# Properties predicted by machine learning for possibly hypothetical materials

ML-DFT-HSE06 predicts that Hg2TiO4 (Fddd) has a sub-gap reflectivity R of 0.13.